Estimated by a model fitted to DFT

Calculations on the rhombohedral MoB₂ (101̄4)/tetragonal Nb₃Si₂ (100) interface with ML-predicted r²SCAN+rVV10 yield an ideal work of separation (W_sep) of 3.72 J/m².
Calculations on Fm-3m TbN(100) on Immm Na2PtO2(001) with ML-predicted r²SCAN+rVV10 yield an ideal work of separation (W_sep) of 0.88 J/m².
With ML-predicted r²SCAN+rVV10, we obtain for Pnma SrRuO3(100) on P213 CoSi(110) an ideal work of separation (W_sep) of 2.24 J/m².
Calculations on the orthorhombic TiGe₂ (010)/tetragonal TaMoN (001) interface with ML-predicted r²SCAN+rVV10 yield an ideal work of separation (W_sep) of 1.48 J/m².
Calculations on the hexagonal Ru (0001)/tetragonal CuAl₂ (211) interface with ML-predicted r²SCAN+rVV10 yield an ideal work of separation (W_sep) of 4.58 J/m².
With ML-predicted r²SCAN+rVV10, we obtain for Im-3m Fe(110) on P63/m Ba4Ta2O9(0001) (remark: this method failed a lab check: work of separation) an ideal work of separation (W_sep) of 0.47 J/m².
Calculations on the monoclinic LaTaO₄ (100)/orthorhombic Bi₂SiO₅ (110) interface with ML-predicted r²SCAN+rVV10 yield an ideal work of separation (W_sep) of 1.63 J/m².
With ML-predicted r²SCAN+rVV10, we obtain for the cubic CaS (100)/fluorite CaF₂ (111) interface an ideal work of separation (W_sep) of 0.42 J/m².
Calculations on Fm-3m Ir(110) on I-42m Cu2ZnGeS4(110) with ML-predicted r²SCAN+rVV10 (remark: this method failed a lab check: work of separation) yield an ideal work of separation (W_sep) of 1.97 J/m².
Calculations on the rhombohedral ZnTiO₃ (101̄4)/rhombohedral GaF₃ (101̄4) interface with ML-predicted r²SCAN+rVV10 yield an ideal work of separation (W_sep) of 1.72 J/m².
Calculations on the orthorhombic BaAg₂ (011)/hexagonal WC (112̄0) interface with ML-predicted r²SCAN+rVV10 yield an ideal work of separation (W_sep) of 1.82 J/m².
Calculations on the tetragonal BaS₃ (001)/hexagonal CdS (112̄0) interface with ML-predicted r²SCAN+rVV10 yield an ideal work of separation (W_sep) of 0.54 J/m².
With ML-predicted r²SCAN+rVV10, we obtain for the cubic Ta₃Al₂C (100)/α-Ti₂Se (100) interface an ideal work of separation (W_sep) of 3.48 J/m².
With ML-predicted r²SCAN+rVV10, we obtain for the tetragonal Sr₂Nb₅O₉ (001)/cubic Li₂AgSb (100) interface (remark: this method failed a lab check: work of separation) an ideal work of separation (W_sep) of 1.37 J/m².
With ML-predicted r²SCAN+rVV10, we obtain for the hexagonal InN (112̄0)/tetragonal Ba₃In₂O₆ (001) interface an ideal work of separation (W_sep) of 1.9 J/m².
With ML-predicted r²SCAN+rVV10, we obtain for Immm Nb3B4(101) on Pm-3m TmTl(110) an ideal work of separation (W_sep) of 2.97 J/m².
Calculations on R-3m Bi3Se4(0001) on P-3m1 Sm2O2S(0001) with ML-predicted r²SCAN+rVV10 (remark: this method failed a lab check: work of separation) yield an ideal work of separation (W_sep) of 0.43 J/m².
Calculations on Im-3m Mo(110) on I4/mmm TiH2(112) with ML-predicted r²SCAN+rVV10 yield an ideal work of separation (W_sep) of 3.18 J/m².
With ML-predicted r²SCAN+rVV10, we obtain for the rhombohedral BaSiF₆ (112̄0)/monoclinic V₂O₅ (001) interface an ideal work of separation (W_sep) of 0.15 J/m².
Calculations on the cubic ScAl₃ (100)/trigonal IrGe₄ (101̄0) interface with ML-predicted r²SCAN+rVV10 yield an ideal work of separation (W_sep) of 2.28 J/m².
Calculations on the hexagonal WC (101̄0)/hexagonal V₂AlC (0001) interface with ML-predicted r²SCAN+rVV10 yield an ideal work of separation (W_sep) of 6.43 J/m².
Calculations on Ba(110) on SrO-ended SrTiO3(001) (cubic perovskite structure) with ML-predicted r²SCAN+rVV10 (remark: this method failed a lab check: a work of adhesion's change between two substrates) yield a separation work of 0.63 J/m².
With ML-predicted r²SCAN+rVV10, we obtain for the tetragonal CoGa₃ (111)/hexagonal NbB₂ (101̄1) interface an ideal work of separation (W_sep) of 2.16 J/m².
Calculations on I4/mmm SrGa4(101) on P4/mmm FePt(101) with ML-predicted r²SCAN+rVV10 yield an ideal work of separation (W_sep) of 2.91 J/m².
With ML-predicted r²SCAN+rVV10, we obtain for the cubic Ir (110)/hexagonal NbSe₂ (0001) interface an ideal work of separation (W_sep) of 2.1 J/m².
Calculations on AgMg (110) in contact with M′-fergusonite-type YTaO₄ (010) with ML-predicted r²SCAN+rVV10 (remark: this method failed a lab check: a work of adhesion's change between two substrates) yield a separation work of 0.75 J/m².
With ML-predicted r²SCAN+rVV10, we obtain for the hexagonal PdTe (101̄0)/cubic MgAg (111) interface an ideal work of separation (W_sep) of 1.7 J/m².
With ML-predicted r²SCAN+rVV10, we obtain for the tetragonal TiH₂ (101)/rhombohedral As (0001) interface an ideal work of separation (W_sep) of 0.8 J/m².
Calculations on Pnma NiSi(001) on P63/mmc TlInS2(0001) with ML-predicted r²SCAN+rVV10 (remark: this method failed a lab check: work of separation) yield an ideal work of separation (W_sep) of 0.58 J/m².
Calculations on the hexagonal Ti₂GaC (0001)/cubic TiIr₃ (111) interface with ML-predicted r²SCAN+rVV10 yield an ideal work of separation (W_sep) of 5.69 J/m².
With ML-predicted r²SCAN+rVV10, we obtain for P6/mmm BaAg5(11-21) on Cmcm InPO4(011) (remark: this method failed a lab check: work of separation) an ideal work of separation (W_sep) of 1.54 J/m².
With ML-predicted r²SCAN+rVV10, we obtain for the cubic Ti₂C (111)/hexagonal SrPd₅ (101̄0) interface an ideal work of separation (W_sep) of 5.07 J/m².